However they are worded, all statements below give machine-learned estimates of the named method's results, not calculations or measurements. Some random noise has been added.

The predicted work of separation (relaxed, with the impurity staying on whichever surface gives the lower energy) for Nb (110) on Ta2C (01-11) (anti-CdI2 type) with 1.0e15 atoms/cm² of Al where the two meet (remark: this method has passed no lab check, and failed one on pairs that react), using estimated r2SCAN+rVV10, is about 3.8 J/m^2.
Within estimated HSE06, the complex binding energy (neutral defects, energy cost of separating the pair) for the Si–Al complex (Si(S)–Alᵢ) in zinc-blende ZnS (F4̄3m) comes to 5.5 eV.
In the case of the Pb/Si (111) heterointerface hosting an interstitial Hf atom (remark: an idealized interface), the bulk-to-interface transfer energy (dopant energy at the best interface site minus that in the semiconductor) from estimated r2SCAN is -1.9 eV.
In estimated r2SCAN, the relaxed work of adhesion associated with a layer of Au (001) on a substrate of Sc2O3 (110) (bixbyite type) with 0.88 ML of Mg sandwiched between them (remark: not checked against measurements) is 1.4 J/m^2.
Density functional theory with estimated r2SCAN puts the interfacial work of separation (both surfaces relaxed, impurity retained by the one that binds it more strongly) for the Mo (110)-on-La2SiO5 (-101) (X1 oxyorthosilicate type) interface carrying Cl impurities at 9.0e14 cm⁻² (remark: not checked against measurements) at 0.04 J/m^2.
